SrAl7Zn2In3Pd4 [P1] by ML-r²SCAN → negative ratio of transverse to axial strain 0.31